Surrogate-model predictions

1. 4H-SiC (P63mc), Cl on C's site next to O on Si's site: estimated HSE06 pairing energy for Cl_{C}⁺³ + O_{Si}⁰ ⇌ (Cl_{C}-O_{Si})⁺³ (positive if bound) 2.7 eV
2. cadmium(II) telluride (CdTe) (F-43m), vanadium diffusing interstitially, zinc-blende, net charge 0: ML-estimated r2SCAN migration barrier 0.78 eV
3. zircon-type hafnium(IV) silicate, defect pair of chlorine in an interstitial position and a lanthanum-for-hafnium substitution (Clᵢ–La_{Hf}): ML-predicted HSE06 pairing energy for La_{Hf}⁰ + Clᵢ⁺² ⇌ (La_{Hf}-Clᵢ)⁺² (positive if bound) 0.87 eV
4. cubic boron monoarsenide (F-43m), defect pair of a sulfur-for-arsenic substitution and a potassium-for-boron substitution (SAs–KB): ML-HSE06 (remark: shallow levels aren't counted) acceptor ionization energy (0/−1) 0.84 eV
5. indium gallium zinc oxide (InGaZnO₄) (P2/m), defect pair of a magnesium-for-indium substitution and a hafnium-for-indium substitution (MgIn–HfIn), compositionally ordered alloy: ML-estimated HSE06 pairing energy for Hf_{In}⁺¹ + Mg_{In}⁰ ⇌ (Hf_{In}-Mg_{In})⁺¹ (positive if bound) 0.13 eV
6. wurtzite zinc monoxide (P6₃mc), defect pair of a gallium-for-oxygen substitution and a bromine-for-oxygen substitution (GaO–BrO): ML-estimated HSE06 pairing energy for Br_{O}⁺¹ + Ga_{O}⁺³ ⇌ (Br_{O}-Ga_{O})⁺⁴ (positive if bound) -0.85 eV
7. wurtzite aluminium nitride (P6₃mc), defect pair of a nickel-for-aluminum substitution and an arsenic-for-nitrogen substitution (NiAl–AsN): ML-estimated HSE06 pairing energy for E_F at the VBM (positive if bound) 2.05 eV
8. zinc-blende ZnSe, defect pair of a zinc vacancy and a cadmium-for-zinc substitution (VZn–CdZn): ML-predicted HSE06 pairing energy for Cd_{Zn}⁰ + V_{Zn}⁻² ⇌ (Cd_{Zn}-V_{Zn})⁻² (positive if bound) 0.12 eV